# Predictions of a model fitted to DFT for possibly hypothetical materials

Calculations on amorphous (ZrO2)0.622(Ta2O5)0.22(BaO)0.159 with ML-r²SCAN with HSE06's shift (remark: a learned potential made the glass; this method failed a lab check) yield an estimated Eg (Tauc) of 4.96 eV.
Calculations on amorphous Si0.62P0.17Ca0.11B0.1O1.329N0.397 with ML-r²SCAN with HSE06's shift (remark: a learned potential made the glass; this method failed a lab check) yield an estimated Eg (Tauc) of 5.79 eV.
Calculations on amorphous Si47La30Mg13K10 oxide with ML-r²SCAN with HSE06's shift (remark: a learned potential made the glass; this method failed a lab check) yield an estimated Eg (Tauc) of 6.29 eV.
Calculations on amorphous Si7Te84S9 with ML-r²SCAN with HSE06's shift (remark: a learned potential made the glass; this method failed a lab check) yield an estimated Eg (Tauc) of 0.58 eV.
With ML-r²SCAN with HSE06's shift, we obtain for amorphous (Ta2O5)0.88(Al2O3)0.12 (remark: a learned potential made the glass; this method failed a lab check) an estimated Eg (Tauc) of 4.71 eV.
With ML-r²SCAN with HSE06's shift, we obtain for amorphous (ZrO2)0.857(Na2O)0.143 (remark: a learned potential made the glass; this method failed a lab check) an estimated Eg (Tauc) of 5.22 eV.
With ML-r²SCAN with HSE06's shift, we obtain for amorphous (Ta2O5)0.504(SiO2)0.316(PbO)0.18 (remark: a learned potential made the glass; this method failed a lab check) an estimated Eg (Tauc) of 4.65 eV.
Calculations on amorphous Bi60Al40 oxynitride with 16% N with ML-r²SCAN with HSE06's shift (remark: a learned potential made the glass; this method failed a lab check) yield an estimated Eg (Tauc) of 3.00 eV.
With ML-r²SCAN with HSE06's shift, we obtain for amorphous Nb16Te81Se3 (remark: a learned potential made the glass; this method failed a lab check) an estimated Eg (Tauc) of 0.74 eV.
With ML-r²SCAN with HSE06's shift, we obtain for amorphous Ag88Mg12 oxynitride with 25% N (remark: a learned potential made the glass; this method failed a lab check) an estimated Eg (Tauc) of 1.70 eV.
With ML-r²SCAN with HSE06's shift, we obtain for amorphous Si0.55B0.45O1.08N0.463 (remark: a learned potential made the glass; this method failed a lab check) an estimated Eg (Tauc) of 5.45 eV.
Calculations on amorphous Si60P21B19 oxide with ML-r²SCAN with HSE06's shift (remark: a learned potential made the glass; this method failed a lab check) yield an estimated Eg (Tauc) of 7.88 eV.